Surrogate-model predictions

Crystal, Space group, System, Functional, Result
rhombohedral LaAlO3, -, Hf on Al's site next to Nb on La's site, ML-HSE06, reaction energy gain for Hf_Al(+1) + Nb_La(+2) → Hf_Al–Nb_La(+3) 0.03 eV
wurtzite GaN, P63mc, one Y atom in place of a host Ga atom as a nearest neighbour of Al occupying one Ga site, surrogate HSE06, binding energy of the 0 complex 0.03 eV
β-Ga2O3, -, C on Ga's site next to Ti on Ga's site, ML-estimated HSE06, binding energy (positive if they attract) (C_Ga(+1) + Ti_Ga(+1) → C_Ga–Ti_Ga(+2)) 0.07 eV
CuAu-I ordered InGaAs2, P-4m2, "nearest-neighbor pair of a missing Ga atom and Al replacing an In atom, an ordered alloy", ML-HSE06, binding energy (positive if they attract) (between neutral defects) 0.04 eV